AlBiP<sub>2</sub> (space group No. 122), bismuth-site cerium; ML-DFT-HSE06 (remark: further charges may be stable); E(0/+) - E<sub>VBM</sub> 0.25 eV
CsRb<sub>2</sub>HoP<sub>2</sub>O<sub>8</sub> (space group No. 164), oxygen vacancy; ML-DFT-HSE06 (remark: further charges may be stable; 4f levels left out); E(0/+) - E<sub>VBM</sub> 2.49 eV
TlVO<sub>9</sub>S<sub>2</sub> (space group No. 19), oxygen-site chlorine; ML-r2SCAN with HSE06 band edges (remark: further charges may be stable); E(0/+) - E<sub>VBM</sub> 1.61 eV
InSiTe3 (space group C2/m), Br on Te's site; ML-DFT-HSE06 (remark: further charges may be stable); E(0/+) - E<sub>VBM</sub> 1.05 eV
BaInGaF6 (space group P3m1), Si on Ga's site; ML-DFT-HSE06 (remark: further charges may be stable); E(0/+) - E<sub>VBM</sub> 4.03 eV
ZnLiSiPN<sub>4</sub> (space group No. 82), zinc self-interstitial; ML-DFT-HSE06 (remark: further charges may be stable); E(0/+) - E<sub>VBM</sub> 3.85 eV
pyrochlore Mn<sub>2</sub>Lu<sub>2</sub>O<sub>7</sub>, lutetium vacancy; ML-DFT-HSE06 (remark: further charges may be stable); E(0/+) - E<sub>VBM</sub> 0.76 eV
Sc<sub>2</sub>BaTe<sub>4</sub> (space group No. 62), barium-site zirconium; ML-r2SCAN+rVV10 with HSE06 band edges (remark: further charges may be stable); E(0/+) - E<sub>VBM</sub> 0.76 eV
Ga<sub>6</sub>Ba<sub>2</sub>O<sub>11</sub> (space group No. 58), gallium-site silicon; ML-DFT-HSE06 (remark: further charges may be stable); E(0/+) - E<sub>VBM</sub> 4.59 eV
Hg3ZnS4 (space group P-43m), interstitial H; ML-DFT-HSE06 (remark: further charges may be stable); E(0/+) - E<sub>VBM</sub> 1.04 eV
CdSi<sub>7</sub>P<sub>2</sub> (space group No. 119), phosphorus-on-cadmium antisite; ML-DFT-HSE06 (remark: further charges may be stable); E(0/+) - E<sub>VBM</sub> 0.70 eV
Au<sub>8</sub>Tl<sub>7</sub>RbS<sub>14</sub>O<sub>2</sub> (space group No. 63), thallium self-interstitial; ML-DFT-HSE06 (remark: further charges may be stable); E(0/+) - E<sub>VBM</sub> 1.59 eV
Ga<sub>2</sub>Al<sub>4</sub>Ca<sub>3</sub>S<sub>12</sub> (space group No. 70), sulfur-on-calcium antisite; ML-DFT-HSE06 (remark: further charges may be stable); E(0/+) - E<sub>VBM</sub> 0.79 eV
Li<sub>3</sub>BN<sub>2</sub> (space group No. 14), nitrogen-site aluminum; ML-r2SCAN with HSE06 band edges (remark: further charges may be stable); E(0/+) - E<sub>VBM</sub> 2.10 eV
WMgO<sub>4</sub> (space group No. 63), oxygen self-interstitial; ML-DFT-HSE06 (remark: further charges may be stable); E(0/+) - E<sub>VBM</sub> 1.34 eV
Os2Si3 (space group Pbcn), interstitial H; ML-r2SCAN with HSE06 band edges (remark: further charges may be stable); E(0/+) - E<sub>VBM</sub> 1.48 eV
Bi6SeO12 (space group R-3), In on Bi's site; ML-r2SCAN with HSE06 band edges (remark: further charges may be stable); E(0/+) - E<sub>VBM</sub> 0.82 eV
LaSe<sub>2</sub> (space group No. 14), selenium-site hydrogen; ML-DFT-HSE06 (remark: further charges may be stable); E(0/+) - E<sub>VBM</sub> 0.41 eV
α-GaLi<sub>5</sub>O<sub>4</sub>, gallium self-interstitial; ML-DD-RSH-CAM (remark: further charges may be stable); E(0/+) - E<sub>VBM</sub> 7.20 eV
Mg<sub>2</sub>GeO<sub>4</sub> (space group No. 74), magnesium-site neodymium; ML-DFT-HSE06 (remark: further charges may be stable; 4f levels left out); E(0/+) - E<sub>VBM</sub> 4.86 eV
CuP2Se (space group Pbca), Ti on Se's site; ML-DD-RSH-CAM (remark: further charges may be stable); E(0/+) - E<sub>VBM</sub> 0.41 eV
SrNi<sub>5</sub>O<sub>6</sub> (space group No. 60), oxygen-site chlorine; ML-r2SCAN with HSE06 band edges (remark: further charges may be stable); E(0/+) - E<sub>VBM</sub> 2.75 eV
MgZn2N2 (space group P-3m1), Zr on Mg's site; ML-r2SCAN with HSE06 band edges (remark: further charges may be stable); E(0/+) - E<sub>VBM</sub> 1.46 eV
KSi<sub>2</sub>N<sub>3</sub> (space group No. 36), nitrogen self-interstitial; ML-DFT-HSE06 (remark: further charges may be stable); E(0/+) - E<sub>VBM</sub> 1.31 eV